Estimates only: a machine-learned model predicted what each named method would give, and no value below is a calculation or measurement. Some random noise has been added.

Going by ML-estimated r2SCAN, the solute segregation energy (energy with the dopant at its preferred interface site less that with it in the semiconductor) for Na at an interstitial site at the boundary between Si(001) and a film of PtSn2 (relaxed from COD 1539835) (remark: an idealized interface) should be -1.9 eV.
At the ML-estimated r2SCAN level, the segregation energy (dopant energy at the best interface site minus that inside the semiconductor) for the Ti_i defect placed at the WSi2-on-Ge(001) interface (remark: an idealized interface) is about -2.92 eV.
Modelling the Hf5Si3/Ge(110) heterointerface hosting a single N interstitial (remark: an idealized interface) with ML-estimated r2SCAN, one finds that the dopant segregation energy (positive if the dopant prefers the semiconductor interior to every interface site) is about -3.2 eV.
With the ML-estimated r2SCAN functional, the segregation energy (minimum dopant energy over interface sites minus its energy within the semiconductor) for the N interstitial located at the Si(111)/Sn boundary (remark: an idealized interface) works out to -1.0 eV.
Q: What is the ML-estimated r2SCAN best-site segregation energy (interface minus semiconductor interior) for an extra Mn atom between lattice sites at the Si(111) face beneath a layer of PdGe (remark: an idealized interface)? A: -2.6 eV.
Here the solute segregation energy (energy with the dopant at its preferred interface site less that with it in the semiconductor) for the Au interstitial where Ta2B meets Si(001) (remark: an idealized interface) is given by ML-estimated r2SCAN as -1.7 eV.
The dopant segregation energy for a substitutional Ga atom at the interface between Nb and Si(001) (remark: an idealized interface), according to ML-estimated r2SCAN, is about -1.0 eV.
